Estimates, from a fitted model

# ML-estimated a-axis lattice constant [Å]; ML-estimated energy of formation [eV per atom]; ML-estimated bulk modulus [GPa]
I-43m Ag₃P₆Pb₂Si₃ | 9.70 -0.17 74
P63mc Na6HgSe4 | 9.56 -1.1 27.7
I-4 GeHg₂P₄Sn | 5.846 -0.06 74
I4/mcm CsSn₂Cl₀.₃F₄.₇ | 9.49 -2.5 18.5
R-3m Nb₃Sc₈Si | 7.92 -0.29 78
P6₃/mmc Ca₃NaO₉Te₂ | 7.03 -2.3 104
I4/mmm H₄Na₂Rh | 5.536 -0.30 24.4
P4/nmm CaCuFSe | 3.950 -2.2 73
Im-3 BaCu₃Ir₄O₁₂ | 7.65 -1.1 217
P6₃/mmc Ce₀.₈₁La₀.₁₉CrGe₃ | 7.08 -0.52 85
P4/mmm Ge₃IrMg₄ | 5.493 -0.41 79
I4/mmm LaNi₂P₀.₇Ge₁.₃ | 4.193 -0.8 114
I4/mcm Ir₅Si₃ | 5.989 -0.57 275
R-3m Hf₃I₁₂K₂O | 9.31 -1.3 13.7
Fm-3m Cl₆DyK₂Na | 10.53 -2.4 19.9
R-3c Cs4CdCl6 | 12.60 -2.1 14.3
P4/nmm RbCsSe | 5.602 -1.3 15.1
P4₂/nmc Ag₄GdNi₄ | 6.064 -0.06 116
P6₃/m Nb₃S₄ | 9.62 -1.2 99
P4/mmm IrLa₅Tb | 10.38 -0.33 37.2
P2₁3 GdSSm | 4.972 -1.6 65
P4/mmm NiRh₅Se | 3.700 -0.09 204
Fd-3m Cu₀.₆₉Zn₀.₃₁Cr₂Se₄ | 11.04 -0.66 78
P4₂/mnm Fe₄P₂Pd | 8.37 -0.42 156